Estimates for ideal, clean interfaces

crystal	method	remark	work of separation [J/m²]
Pm-3n Mo3Ge(111) on Im-3m Fe(110)	ML-predicted r2SCAN+rVV10	-	4.48
hexagonal Co (10-10) on top of L12 TmIn<sub>3</sub> (100)	ML-predicted r2SCAN+rVV10	-	2.74
CuAu-I-type MnPt (001) on top of rhombohedral CuInO<sub>2</sub> (01-12)	ML-predicted r2SCAN+rVV10	this method failed a lab check: work of separation	2.08
tetragonal PdHg (101) on top of tetragonal ZnF<sub>2</sub> (110)	ML-predicted r2SCAN+rVV10	this method failed a lab check: work of separation	0.54
cubic Yb (111) on top of hexagonal Nb<sub>4</sub>AlC<sub>3</sub> (0001)	ML-predicted r2SCAN+rVV10	-	2.64
P63/mcm Zr5Al3C(10-10) on P63/mmc Zr3Al3C5(0001)	ML-predicted r2SCAN+rVV10	-	2.55
cubic CoSi<sub>2</sub> (110) on top of L-Mg<sub>2</sub>NF (001)	ML-predicted r2SCAN+rVV10	this method failed a lab check: work of separation	1.25
Im-3m Mo(110) on P42/m PdS(001)	ML-predicted r2SCAN+rVV10	this method failed a lab check: work of separation	3.21
Pd(111) on LaGaO3(010) (orthorhombic perovskite structure)	ML-predicted r2SCAN+rVV10	this method failed a lab check: a work of adhesion's change between two substrates	1.95
Immm K2PtS2(011) on P42/mnm MgF2(100)	ML-predicted r2SCAN+rVV10	-	0.32
Cmcm Fe3Al2Si4(021) on I4/mcm Fe2B(211)	ML-predicted r2SCAN+rVV10	-	3.99
tetragonal YSi<sub>2</sub> (001) on top of rhombohedral CaCN<sub>2</sub> (11-20)	ML-predicted r2SCAN+rVV10	this method failed a lab check: work of separation	0.63